trigonal Cu2BaSrGe2 in P-3m1 / ML-r2SCAN / enthalpy of formation -0.44 eV atom⁻¹
tetragonal InHf8Sb2N2O7 in I4/mmm / ML-r2SCAN+rVV10 / enthalpy of formation -2.54 eV atom⁻¹